Nb-P-Ge-O glass (cation ratio Nb:P:Ge = 37:34:29) was studied in ML-DFT (r2SCAN) (remark: a learned potential made the glass), where its low-frequency dielectric constant equals 9.8. Al3CuY2 (space group Pmm2) was studied in ML-DFT (r2SCAN), where its estimated energy gap equals 0.00 eV. YCrB4 (space group Pmmn) was studied in ML-DFT (r2SCAN), where its compression modulus equals 202 GPa. Within ML-hybrid DFT (HSE06), TlPH2PbSe4 (space group I41/a) is found to have an estimated energy gap of 2.02 eV. Within ML-r2SCAN+U, Cr3(PO4)2 (chromium(II) phosphate) (space group P-1) is found to have a ΔEf of -2.30 eV per atom. amorphous Ge16Hf72As12 was studied in ML-r2SCAN with HSE06's shift (remark: a learned potential made the glass; this method failed a lab check), where its estimated Tauc gap equals 2.76 eV. Within ML-DFT (r2SCAN), one hafnium and one niobium atom with their lattice sites swapped in NbHfSi (space group P4/nmm) (charge: 0) is found to have a site-exchange energy for two neighboring atoms of 0.54 eV. orthorhombic Ca2Ge(001) on top of rhombohedral TlBiS2(0001) was studied in ML-r2SCAN+rVV10 (remark: this method failed a lab check), where its work of separation W_sep equals 1.14 J/m². Ba2SrSb (space group R-3m) was studied in ML-r2SCAN+rVV10, where its plasma frequency equals 1.32 eV. Within ML-r2SCAN+U and HSE06, WZrSn2O6 (space group P21/c) is found to have a low-frequency dielectric constant of 44.3. Within ML-DFT (r2SCAN), Cd5NiCo4 (space group P4/mmm) is found to have an estimated energy gap of 0.00 eV. SrSbMnFeO6 (space group Pc) was studied in ML-r2SCAN+U, where its hole mass equals 4.5 m_e. Within ML-DFT (r2SCAN), SnCa (space group Cmcm) (remark: without LO-TO splitting) is found to have a highest Γ-point phonon frequency of 190 1/cm. Within ML-DFT (r2SCAN), dilute-limit Sn incorporation in body-centered cubic titanium is found to have a solution energy referenced to the solute's elemental chemical potential of -1.28 eV. an Al0.25Ga0.75As/In0.5Al0.5As0.75P0.25 heterostructure (substrate: InP(001)) was studied in ML-HSE06+SOC (remark: this method failed a lab check), where its hole barrier from the first layer into the second layer equals 0.38 eV. MgRa2As2 (space group Cmc21) was studied in ML-DD-RSH-CAM with spin-orbit coupling, where its estimated energy gap equals 1.37 eV. the a-SiO2/a-HfO2 interface with Tb–W oxide interlayer (cation ratio 75:25) was studied in ML-DFT (r2SCAN) (remark: a learned potential made the glass; this method failed a lab check; the HfO2 is largely crystalline), where its threshold voltage shift equals -0.287 V. Within ML-hybrid DFT (HSE06), Bi8Hf7S16 (space group I4/mmm) is found to have an estimated energy gap of 0.00 eV. β-Al1.25In0.25Ga0.5O3/β-Al1.25Ga0.75O3 on β-AlGaO3(001) was studied in an ML model of a dielectric-dependent hybrid+SOC (remark: this method failed a lab check), where its hole barrier from the first layer into the second layer equals 0.05 eV. ZnCa2SC (space group P-4b2) was studied in ML-hybrid DFT (HSE06), where its estimated energy gap equals 0.38 eV. Within ML-DFT (r2SCAN), a film of V3Zr on HfSiO4, interfacial oxygen 4.5 nm⁻² (remark: a learned potential made the glass; this method failed a lab check) is found to have an effective workfunction Φ_eff of 4.01 eV. Interstitial H in SiO2N2 (space group R-3m) was studied in ML-DD-RSH-CAM (remark: further charges may be stable), where its ε(0/-) − Ev equals 5.80 eV. Within ML-r2SCAN+rVV10 with HSE06 band edges, Ge replacing Mn in olivine-type Mn2SiSe4 (in the growth that favours it most) (remark: further charges may be stable) is found to have a formation energy for EF in the middle of the band gap of 0.72 eV. Within ML-DFT (r2SCAN), Ga4B6O15 (space group R3) is found to have a high-frequency dielectric constant ε∞ (r2SCAN) of 2.81. Na-doped Mo at 700 K was studied in ML-DFT (r2SCAN), where its Gibbs free energy of grain boundary segregation equals -1.13 eV. Within ML-DFT (r2SCAN), GeCaAl2Si2N6 (space group P1) (remark: without LO-TO splitting) is found to have a highest Γ-point phonon frequency of 976 1/cm. Within ML-r2SCAN+U, Mo3Mn2Cu2O12 (space group P212121) is found to have a modulus of rigidity (G) of 32.9 GPa. Interstitial Sb in Ca3Hg3Sb4 (space group I-43d) was studied in ML-hybrid DFT (HSE06) (remark: further charges may be stable), where its ε(+/0) − Ev equals 0.63 eV. Within ML-DFT (r2SCAN), Cu8Si (1 1 0) (space group F-43m) is found to have an E_surf of 1.59 J/m². VMgSiO4 (space group Pnma) was studied in ML-r2SCAN+U, where its ΔEf equals -2.89 eV per atom. Sn-Ga-Al-Si-O glass (cation ratio Sn:Ga:Al:Si = 57:20:13:10) was studied in ML-DFT (r2SCAN) (remark: a learned potential made the glass), where its low-frequency dielectric constant equals 12.3. Pt2SiP5 (space group C2/m) was studied in ML-DFT (r2SCAN), where its ΔEf equals -0.54 eV per atom.